Estimates for ideal, clean interfaces

ML-r2SCAN+rVV10 predicts that Pnma AlO2H(100) on R-3m TlSbTe2(01-12) has an ideal work of separation of 0.3 J m⁻².
ML-r2SCAN+rVV10 gives the orthorhombic YGe3(010)/hexagonal NbN(10-10) interface an ideal work of separation of 2.7 J m⁻².
ML-r2SCAN+rVV10 gives the face-centered cubic Rh(110)/rhombohedral Sr2NI(0001) interface (remark: this method failed a lab check: work of separation) an ideal work of separation of 0.8 J m⁻².
ML-r2SCAN+rVV10 gives the cubic LaPb3(111)/rhombohedral Ba3Nb2O8(0001) interface (remark: this method failed a lab check: work of separation) an ideal work of separation of 0.5 J m⁻².
ML-r2SCAN+rVV10 predicts that I41md TaAs(103) on P-6m2 MoC(10-10) has an ideal work of separation of 2.4 J m⁻².
ML-r2SCAN+rVV10 predicts that the hexagonal Dy(10-11)/hexagonal La(0001) interface has an ideal work of separation of 1.9 J m⁻².
ML-r2SCAN+rVV10 predicts that the scheelite-type CaWO4(112)/monoclinic Ta2O5(110) interface has an ideal work of separation of 0.8 J m⁻².
ML-r2SCAN+rVV10 gives the face-centered cubic Pd(111)/orthorhombic MgGeN2(100) interface (remark: this method failed a lab check: work of separation) an ideal work of separation of 2.4 J m⁻².
ML-r2SCAN+rVV10 gives the cubic Ba3SnO(110)/rhombohedral Ga2O3(01-12) interface (remark: this method failed a lab check: work of separation) an ideal work of separation of 1.3 J m⁻².
ML-r2SCAN+rVV10 predicts that Fddd TiGe2(111) on P4/nmm LaCuOSe(102) (remark: this method failed a lab check: work of separation) has an ideal work of separation of 0.8 J m⁻².
ML-r2SCAN+rVV10 gives Mo(110) on OsO2(101) (rutile structure) (remark: this method has passed no lab check, and failed one on pairs that react) an ideal work of separation of 4.4 J m⁻².
ML-r2SCAN+rVV10 gives the monoclinic TiO(20-1)/tetragonal Mo2N(101) interface an ideal work of separation of 3.1 J m⁻².
ML-r2SCAN+rVV10 predicts that Sn(100)/CaCO3(10−14) (calcite type) (remark: this method failed a lab check: a work of adhesion's change between two substrates) has an ideal work of separation of 0.3 J m⁻².
ML-r2SCAN+rVV10 gives the hexagonal Tm(0001)/trigonal Sc2C(0001) interface an ideal work of separation of 2.4 J m⁻².
ML-r2SCAN+rVV10 gives the cubic YIr2(110)/orthorhombic BiVO4(010) interface (remark: this method failed a lab check: work of separation) an ideal work of separation of 2.3 J m⁻².
ML-r2SCAN+rVV10 predicts that Ba(110) on B-ended Mo2B(001) (CuAl2 structure) (remark: this method has passed no lab check, and failed one on pairs that react) has an ideal work of separation of 2.2 J m⁻².